We used a machine-learned model to estimate what the named method would give for every value below; these are not calculations or measurements. Some random noise has been added.

The surrogate r2SCAN number for the interfacial work of separation (both surfaces relaxed, impurity retained by the one that binds it more strongly) of Cd (0001) bonded to baddeleyite-type ZrO2 (111) with O at 1.06 monolayer coverage in between (remark: not checked against measurements) is 0.03 J/m2.
For a system consisting of a defect pair of an O vacancy defect and substitutional Ge on the Al site (VO–GeAl) in alpha-alumina (#167), the surrogate HSE06 Eb (energy cost of separating the pair) for neutral pair from neutral constituents is 2.09 eV.
The surrogate r2SCAN result for the segregation energy (minimum dopant energy over interface sites minus its energy within the semiconductor) of interstitial Cl at the interface that Si (111) forms with Pt2Si (remark: an idealized interface) is -0.9 eV.
The short answer is that the surrogate HSE06 binding energy (positive if they attract) (between neutral defects) for a Mg–Pd defect pair (Mg_{Zr}–Pd_{i}) in tetragonal zirconium silicate (I41/amd) is 5.9 eV.
If surrogate HSE06 is used for the magnesium-hafnium pair (Mg_Ce–Hf_i) in fluorite ceria, the resulting binding energy (positive if they attract) (between neutral defects) is about 5.20 eV.
The surrogate HSE06 value of the complex binding energy for neutral pair from neutral constituents (positive if bound) for a Pt–B defect pair (Pt_Al–B_Al) in corundum (Al2O3) is about 1.4 eV.
For the Pd (111)/RuO2 (110) interface with an amount of O equivalent to 0.58 ML (remark: not checked against measurements), the surrogate r2SCAN relaxed separation energy per unit area is 0.94 J/m2.
The surrogate HSE06 prediction for the binding energy (positive if they attract) (between neutral defects) of the Sc_Ga–N_i center in GaAs is 1.9 eV.
If you need the relaxed separation work for the Au (111)/BeO (11-20) interface after the addition of 12.8 atoms/nm² of O (remark: this method failed a lab check: a work of adhesion's change between two substrates), surrogate r2SCAN+rVV10 gives 0.17 J/m2.
For the silver–zirconium complex (Agᵢ–Zrᵢ) in α-germanium, we find the surrogate HSE06 binding energy (neutral pair from neutral constituents, positive if bound) to be 1.0 eV.
Our surrogate HSE06 estimate of the E$_b$ (neutral pair from neutral constituents, energy released on pairing) for Cl on P's site next to interstitial vanadium in zinc-blende GaP (F-43m) is about 0.5 eV.
Method: surrogate r2SCAN; property: segregation energy (negative when the best interface site is more stable than a site inside the semiconductor); structure: an interstitial C atom where NiAs (NiAs type) meets SiGe (001) (remark: an idealized interface); value: about -2.0 eV.
The short answer is that the surrogate HSE06 interstitial binding energy (relative to the existing neutral cluster and a distant neutral interstitial, positive if bound) for Ge (germanium) containing a single F interstitial attached to a complex of one vacancy and two Se on adjoining lattice sites is 1.9 eV.
Method: surrogate HSE06; property: total cluster binding energy; structure: a single GaAlV defect in diamond cubic Si (Fd3̄m) (remark: all defects neutral); value: 2.9 eV.
The surrogate HSE06 pair binding energy (neutral pair from neutral constituents, > 0 is attractive) for a F_As-Ti_Al pair in zinc-blende AlAs (F-43m) is 0.3 eV.
